Surrogate-model predictions

C2/m NbSb2(001) on P42/nmc HfO2(001) by estimated r²SCAN+rVV10 (remark: this method failed a lab check: work of separation) -> W_sep 1.64 J/m2
orthorhombic ScGe(010) covered by C49 ZrSi₂(021) by estimated r²SCAN+rVV10 -> W_sep 2 J/m2
cubic LuRh₂(100) covered by cubic HfC(100) by estimated r²SCAN+rVV10 -> W_sep 3.09 J/m2
monoclinic TaSe₃(001) covered by tetragonal VNi₃(001) by estimated r²SCAN+rVV10 -> W_sep 2.17 J/m2
I41/amd YSi2(101) on P-1 CaGe2O5(10-1) by estimated r²SCAN+rVV10 (remark: this method failed a lab check: work of separation) -> W_sep 1.79 J/m2
tetragonal Ta₂Si(112) covered by cubic PtSn₂(111) by estimated r²SCAN+rVV10 -> W_sep 2.67 J/m2
cubic LiBr(100) covered by TiSi₂(001) (Cmcm) by estimated r²SCAN+rVV10 (remark: this method failed a lab check: work of separation) -> W_sep 0.29 J/m2
monoclinic YNbO₄(010) covered by fcc Rh(110) by estimated r²SCAN+rVV10 (remark: this method failed a lab check: work of separation) -> W_sep 1.09 J/m2